Estimates, from a fitted model

Columns: ML-estimated bandgap [electron-volts]; ML-estimated Young's modulus E [GPa]
Sc0.17Yb1.83Ge2O7 3.96, 179
Sr2Sb2Se2.6S0.4O2 1.67, 48.3
BaGa1.52Nd0.48CoS5 2.03, 65
Er4GaSbS9 2.17, 81
La3SbSe6 1.27, 70
Sn3Ag2Ge2Se8 1.19, 38.8
CsZn2GaCl2O3 5.45, 42.3
Bi2Se0.95Ge0.05I2O11 3.65, 58
SrCo2Te4 0.17, 54
Ca2TmTaO6 4.65, 208
Cs2CeP2 (cesium cerium phosphide) 1.16, 30.6
Cd0.1Hg0.9S (cadmium mercury sulfide) 1.29, 39.7
Ag3As0.8In0.2S3 1.99, 21.8
Rb3LaAlClO4 4.95, 58
Ti(SO4)2 3.36, 87
MnGe4O10 (I41md) 2.80, 303